Output of a DFT surrogate for real and hypothetical materials

| crystal | space group | functional | remark | result |
|---|---|---|---|---|
| Al$_{x}$Ga$_{1-x}$N (x = 0.5)/In$_{x}$Ga$_{1-x}$N (x = 0.125) interface grown on GaN(0001) | - | ML-HSE06 with spin–orbit coupling | this method failed a lab check | barrier height for holes going from Al$_{0.5}$Ga$_{0.5}$N to In$_{0.125}$Ga$_{0.875}$N -0.49 eV |
| Li$_{2}$LuScTe$_{2}$S$_{2}$ | R3m, No. 160 | ML-r²SCAN | - | formation energy from the elements -1.72 eV atom⁻¹ |